| compound | space group | method | predicted band gap [eV] |
|---|---|---|---|
| Rb2V3O8 | P4bm | ML-HSE06 | 3.0 |
| BaPbSeICl | P4/nmm | ML-HSE06 with spin-orbit coupling | 1.4 |
| CdBe3Te4 | P63mc | ML-HSE06 | 2.6 |
| Sn2OF2 | C2/m | ML-HSE06 | 3.1 |
| Ba6Sb2Te3 | P21/c | ML-HSE06 | 1.5 |
| NaLiSnTe2 | Pnma | ML-GW (G0W0@HSE06) | 1.9 |
| ordered Mg0.5Cd0.5InAgTe3 | C2221 | ML-DD-r2SCANH with spin-orbit coupling | 1.4 |
| YScUN4 | Pnma | ML-HSE06 | 2.0 |
| CdHf2O5 | Pbam | ML-HSE06 | 4.3 |
| MnKPdH2 | R3m | ML-HSE06 | 1.2 |
| ordered ZnIn1.5Al0.5O4 | C2/m | ML-HSE06 | 3.2 |
| V2O4(OH) | P-421m | ML-HSE06 | 2.4 |
| BaSiSeS2 | C2/m | ML-HSE06 | 3.3 |
| Lu2Zn2O5 | P2/m | ML-DD-r2SCANH with spin-orbit coupling | 4.8 |
| BaZr6O13 | P-1 | ML-GW (G0W0@r2SCAN) | 6.0 |
| ordered Sn0.5Ge0.5Se0.25S0.75 | Pm | ML-HSE06 | 1.1 |
| beryllium selenide (BeSe) | P63mc | ML-DD-r2SCANH with spin-orbit coupling | 4.4 |
| Sn3BN3 | P63/m | ML-HSE06 | 0.4 |
| K2MoI4O14 | C2/c | ML-HSE06 | 4.2 |
| C6H8N2O6 | C2/c | ML-HSE06 | 4.8 |
| Na2SrPuO4 | P2/m | ML-HSE06 | 3.2 |
| RaCa3Ti4O12 | Cm | ML-HSE06 | 3.7 |
| Na16LaC2I3O24 | C2/c | ML-G0W0 with spin-orbit coupling | 4.8 |
| AlGe3Mo6O15 | Pm | ML-GW (G0W0@HSE06) | 2.0 |